Crystal; Symmetry; Functional; 450 nm reflectance [%]
SnPt₁₄Te; P4/mmm, tetragonal; ML-r2SCAN; 60.8
Al₃SnRh₂Sc₂; Cm, monoclinic; ML-r2SCAN; 46.4
Fe₂CuV; P4/mmm, tetragonal; ML-r2SCAN; 60.0
CuPtSe₄; C2/m, monoclinic; ML-r2SCAN+rVV10; 62.9
ordered SrZn₁.₅Cd₀.₅Si₂; P4̄m2, tetragonal; ML-r2SCAN; 53.1
Sb₂Pd₄BiSi₃; P4̄m2, tetragonal; ML-r2SCAN; 56.9
ZnPd₈Ca₃; R3m, rhombohedral; ML-r2SCAN; 52.5
SrLa3Ti4O12; Im-3m; ML-r2SCAN+U; 5.0
Ag₃CuMg₄; P4/mmm, tetragonal; ML-r2SCAN; 80.1
Cu₉Ga₁₃Mg₆YCa; P6₃/mmc, hexagonal; ML-r2SCAN; 68.9
Cd₄NaO₄; I4/m, tetragonal; ML-r2SCAN; 15.5
In₅Ca₆Ge; Cmmm, orthorhombic; ML-r2SCAN; 52.7
Nb₂In₃ZrSc₃; P6̄2m, hexagonal; ML-r2SCAN; 48.5
PdNbTi₂; Fm3̄m, cubic; ML-r2SCAN+rVV10; 58.1
PtAg₆F₁₂; I4̄m2, tetragonal; ML-r2SCAN; 7.9
Cr₄Si₃; I4/mmm, tetragonal; ML-r2SCAN; 49.3
La2PtCu3Al4; P-4m2; ML-r2SCAN; 49.3
CuCd₂Cr₆N₁₀; Ama2, orthorhombic; ML-r2SCAN; 37.3
V₂EuCeO₈; I4̄m2, tetragonal; ML-r2SCAN; 16.6
HfTiZnTe₄Ru; P1, triclinic; ML-r2SCAN; 40.3
Pt₅Pd₃₂Bi₆Cu₄; Pnma, orthorhombic; ML-r2SCAN; 59.6
Au₃Pd₂Rh₂; Imm2, orthorhombic; ML-r2SCAN; 61.7
Y2RhAl8; P4/mmm; ML-r2SCAN; 57.5
Au₂PdAg₂Zn₈Ba₈; Pm, monoclinic; ML-r2SCAN; 48.8